* MgSe (magnesium selenide) (F-43m): ML-r²SCAN mean linear thermal expansion at 300 K 5.9 ppm/K
* BeSe (P63mc): ML-r2SCAN+rVV10, quasi-harmonic to first order mean linear thermal expansion at 300 K by r2SCAN 7.4 10⁻⁶/K
* Bi4Pd6Ca (P-6m2): ML-r2SCAN, quasi-harmonic to first order mean linear thermal expansion at 300 K by r2SCAN 16.7 10⁻⁶/K
* V6Fe12Ga5Ge (Cmmm): ML-r2SCAN, quasi-harmonic to first order mean linear thermal expansion at 300 K by r2SCAN 10.7 10⁻⁶/K
* Sc2Mg2O5 (C2/m): ML-r²SCAN mean linear thermal expansion at 300 K 9.5 ppm/K
* Co5Ca2B4 (Fmmm): ML-r²SCAN mean linear thermal expansion at 300 K 8.7 ppm/K
* Nb2ZrTe5As2 (F-43m): ML-r2SCAN, quasi-harmonic to first order mean linear thermal expansion at 300 K by r2SCAN 10.1 10⁻⁶/K
* Pd3SrO6 (Cmmm): ML-r2SCAN, quasi-harmonic to first order mean linear thermal expansion at 300 K by r2SCAN 6.3 10⁻⁶/K
* Zn2Ge3O8 (P63mc): ML-r²SCAN mean linear thermal expansion at 300 K 6.2 ppm/K
* ZnNb4C2P (P-6m2): ML-r²SCAN mean linear thermal expansion at 300 K 6.7 ppm/K
* GdTaO4 (gadolinium tantalate) (C2/c): ML-r²SCAN mean linear thermal expansion at 300 K 8.8 ppm/K
* Mg10Fe3B8Ru6Au3 (Cm): ML-r²SCAN mean linear thermal expansion at 300 K 10.3 ppm/K
* MgMn2O4 (magnesium manganite) (I41/amd): ML-r2SCAN, quasi-harmonic to first order mean linear thermal expansion at 300 K by r2SCAN 6.9 10⁻⁶/K
* Ga2InLa3N6 (P-1): ML-r²SCAN mean linear thermal expansion at 300 K 8.6 ppm/K
* SrLiRbCl4 (Pnma): ML-r2SCAN, quasi-harmonic to first order mean linear thermal expansion at 300 K by r2SCAN 31.6 10⁻⁶/K
* Ni5Fe4 (I4/mmm): ML-r2SCAN, quasi-harmonic to first order mean linear thermal expansion at 300 K by r2SCAN 11.7 10⁻⁶/K
* AgHg2AlS4 (P1): ML-r2SCAN+rVV10 mean linear thermal expansion at 300 K 5.8 ppm/K
* GaAcO3 (Pm): ML-r2SCAN, quasi-harmonic to first order mean linear thermal expansion at 300 K by r2SCAN 9.3 10⁻⁶/K
* NbTi4CN4 (Pc): ML-r2SCAN, quasi-harmonic to first order mean linear thermal expansion at 300 K by r2SCAN 6.9 10⁻⁶/K
* YPd3Ge2 (C2/m): ML-r²SCAN mean linear thermal expansion at 300 K 12.0 ppm/K
* MgAs2Cl2 (P-3m1): ML-r2SCAN, quasi-harmonic to first order mean linear thermal expansion at 300 K by r2SCAN 16.5 10⁻⁶/K
* GaYO3 (Pnma): ML-r²SCAN mean linear thermal expansion at 300 K 7.9 ppm/K
* Sr3BeV4Zn2O16 (Pmn21): ML-r²SCAN mean linear thermal expansion at 300 K 9.3 ppm/K
* Rh2LaP2 (P4/nmm): ML-r2SCAN, quasi-harmonic to first order mean linear thermal expansion at 300 K by r2SCAN 10.8 10⁻⁶/K